Surrogate-model predictions

1. InGaZnO4 (P2/m), Be on Zn's site next to Si on Ga's site, an ordered alloy: ML-estimated HSE06 pair binding energy for a Fermi level at the valence band's top -0.18 eV
2. rhombohedral LaAlO3 (R-3c), 1NN complex of the Zn_La substitutional defect with C substituting for Al: surrogate HSE06 binding energy, neutral complex from neutral partners 5.08 eV
3. monoclinic HfO2, substitutional C on the O site immediately neighbouring the Cr interstitial: ML-predicted HSE06 binding energy of the +1 complex 2.52 eV
4. diamond, In on the C site paired with an extra, interstitial O atom: ML-predicted HSE06 (remark: shallow levels aren't counted) transition level above valence band (-1/-3) 4.79 eV
5. β-Ga2O3, nearest-neighbour configuration of the Cu_i defect and Zr occupying one Ga site: ML-predicted HSE06 charge-neutral pair binding energy 0.92 eV
6. α-Al2O3 (R-3c), 1NN complex of the Be-on-Al substitution with Ti at a site normally held by Al: surrogate HSE06 pair binding energy at total charge -2 -0.37 eV
7. wurtzite AlN, Ca_Al-Sn_Al complex: surrogate HSE06 reaction energy gain for Ca_Al(-1) + Sn_Al(+1) → Ca_Al–Sn_Al(0) 0.53 eV
8. wurtzite BeO, In_i, q = +3: estimated r2SCAN hopping barrier for long-range diffusion 1.81 eV
9. diamond cubic Si (Fd-3m), Pd occupying one Si site paired with Bi at a site normally held by Si at nearest-neighbour distance: ML-estimated HSE06 fixed-charge binding energy for Bi_Si(+1) + Pd_Si(-1) → Bi_Si–Pd_Si(0) 0.57 eV
10. Ga1 N1, complex formed by tungsten replacing gallium and the vanadium interstitial: ML-estimated DFT-HSE06 (remark: shallow levels aren't counted) ε(+5/+4) − Ev 0.39 eV
11. cubic Y2O3, Al_Y-Be_i complex: surrogate HSE06 complex binding energy with E_F at mid-gap 0.86 eV
12. monoclinic ZrO2, one O atom in an interstitial position immediately neighbouring substitutional Sc on the Zr site: ML-HSE06 binding energy (positive if they attract) (Fermi level at the host's own trapped hole's level) 0.25 eV
13. HfZrO4 (Pc), Ba_Hf-V_Zr complex, an ordered alloy: ML-estimated HSE06 binding energy at E_F = mid-gap -0.31 eV
14. zinc-blende GaAs, N_As-Co_i pair: surrogate HSE06 complex binding energy, N_As(0) + Co_i(+1) + 2 e⁻ → N_As–Co_i(-1) 0.16 eV
15. bulk 2H-WS2, In_W-N_S pair: estimated HSE06 (remark: shallow levels aren't counted) energy of the -2/-3 transition below the conduction band bottom 0.3 eV
16. Si2N2O (Cmc21), Cl migration by the vacancy mechanism, orthorhombic, on N's site, paired with a vacancy of N, charge +3: ML-predicted r2SCAN diffusion barrier 4.26 eV